Estimates, from a fitted model

Key facts about Li1.8Na0.2Ge2O5
• ML-estimated band gap: 5.93 electron volts
Key facts about NaVH6C2SeO3
• ML-estimated band gap: 2.83 electron volts
Key facts about WSe1.3Te0.7
• ML-estimated band gap: 1.09 electron volts
Key facts about Sr9Tl2Zn3Se6Cl14
• ML-estimated band gap: 3.43 electron volts
Key facts about CsCd4Ga5Se12
• ML-estimated band gap: 2.59 electron volts
Key facts about In0.75CuBi0.25Se2
• ML-estimated band gap: 1.02 electron volts
Key facts about InSnTe
• ML-estimated band gap: 0.55 electron volts
Key facts about K2O29
• ML-estimated band gap: 3.71 electron volts